Estimates for ideal, clean interfaces

crystal  functional  remark  work of separation [J/m²]
Cmmm Nb5B6(010) on Pm-3m LuPd(110)  surrogate r²SCAN+rVV10  -  3.43
Imm2 Cu2GeTe3(121) on C2/m Pt3Si(110)  surrogate r²SCAN+rVV10  -  1.85
Os(0001) on V2C(110) (ζ-Fe2N structure)  surrogate r²SCAN+rVV10  this method has passed no lab check, and failed one on pairs that react  5.27
L21 Co2FeAl (110)/tetragonal SrMoO4 (001) stack  surrogate r²SCAN+rVV10  this method failed a lab check: work of separation  0.96
hexagonal Ta2GaC (0001)/C15 NdMg2 (111) stack  surrogate r²SCAN+rVV10  -  3.15
tetragonal ZrAl3 (001)/tetragonal FePd (001) stack  surrogate r²SCAN+rVV10  -  4.45
cubic ZrMo2 (111)/trigonal CaZn2P2 (0001) stack  surrogate r²SCAN+rVV10  this method failed a lab check: work of separation  2.98
orthorhombic BaTiO3 (100)/orthorhombic SrSnO3 (010) stack  surrogate r²SCAN+rVV10  -  3.01
Pm-3m SrMg(110) on R-3m RbLuSe2(10-14)  surrogate r²SCAN+rVV10  this method failed a lab check: work of separation  0.5
Fm-3m Co(100) on Fd-3m MgAl2O4(100)  surrogate r²SCAN+rVV10  this method failed a lab check: work of separation  1.7
Nb (110) bonded to PbWO4 (101) (scheelite type)  surrogate r²SCAN+rVV10  this method failed a lab check: a work of adhesion's change between two substrates  1.14
cubic ScPt3 (100)/body-centered tetragonal In (101) stack  surrogate r²SCAN+rVV10  -  3.27
trigonal BaSb2O6 (11-20)/orthorhombic Sn2S3 (001) stack  surrogate r²SCAN+rVV10  -  0.36
Nb(110) on La2SiO5(−101) (X1 oxyorthosilicate structure)  surrogate r²SCAN+rVV10  this method failed a lab check: a work of adhesion's change between two substrates  1.42
PbFCl-type LaSF (101)/cubic C (100) stack  surrogate r²SCAN+rVV10  -  1.61
monoclinic La2Si2O7 (001)/grossite CaAl4O7 (100) stack  surrogate r²SCAN+rVV10  -  1.86
tetragonal Ni3P (110)/half-Heusler YNiSb (110) stack  surrogate r²SCAN+rVV10  this method failed a lab check: work of separation  2.3
orthorhombic TiGe2 (010)/tetragonal Nb5Si3 (110) stack  surrogate r²SCAN+rVV10  -  3.43
CuAu (101) bonded to KTaO3 (110) (cubic perovskite type)  surrogate r²SCAN+rVV10  this method failed a lab check: a work of adhesion's change between two substrates  0.72
Fm-3m Au(111) on Cmcm Zr3AlN(010)  surrogate r²SCAN+rVV10  -  4
cubic MgAg (110)/orthorhombic Ti6Ge5 (010) stack  surrogate r²SCAN+rVV10  -  1.93
F-43m CdTe(110) on P3121 Se(10-10)  surrogate r²SCAN+rVV10  -  0.19
P6/mmm ThNi2(10-10) on P63/mcm Hf5Al3N(10-11)  surrogate r²SCAN+rVV10  -  4.74
tetragonal YPO4 (100)/hexagonal MoSe2 (0001) stack  surrogate r²SCAN+rVV10  -  0.4